ML-r2SCAN+rVV10 gives tetragonal KGePS₄ [#136] a lattice vibrational free energy at 1000 K of -364 meV atom⁻¹.

ML-DFT (r2SCAN) gives HgAu5Zn6 [Immm] a width of the hyperbolic region of 0.000 eV.

ML-DFT (r2SCAN) gives ZnMnSc4S8 [P-4] (at 300 K) a LTC along the c-axis of 5.5 W/m·K.

ML-r2SCAN+rVV10 predicts that hexagonal TlCo(CO₃)(OH) [#176] has a cohesive energy Ec including the spin-orbit interaction of 4.72 eV/atom.

ML-DFT (r2SCAN) gives YF4Pd3 [R-3m] a V/N of 15.6 A^3/atom.

ML-DFT (r2SCAN) gives cubic MgPdAgAl [#216] an interband ε2 at 2 eV of 0.88.

ML-r2SCAN with HSE06 band edges gives c-BN (001) with a TiCr₂ overlayer (remark: this method failed a lab check) a hole Schottky barrier of 2.57 eV.

ML-DFT (r2SCAN) predicts that hexagonal UMnCdSeO₈ [#194] (evaluated at temperature T = 300 K) has a median speed of heat-carrying phonons of 2.53 km s⁻¹.

ML-r2SCAN+rVV10 shifted to the HSE06 gap predicts that rhombohedral Na₂Pb₃Br₈ [#166] has a refractive-index anisotropy at 589 nm of 0.053.

ML-DFT (r2SCAN) predicts that tetragonal CeY₂Ge₂C₃ [#127] has an absorption cross section per unit volume of a small sphere in water from 400 to 700 nm of 17.0 μm²/μm³.

ML-DFT (r2SCAN) predicts that HfCaZn [I4mm] has a ρ of 6.59 g/cc.

ML-DFT (r2SCAN) gives rhombohedral Co₄PdPt₂ [#166] a spectral reflectance R(λ) at 550 nm of 66.2 %.